| compound | symmetry | method | direct absorption edge (α = 1 μm⁻¹) [eV] |
|---|---|---|---|
| Zn4In2As3I5 | Cmm2 | ML-r²SCAN+rVV10 shifted to the HSE06 gap | 1.99 |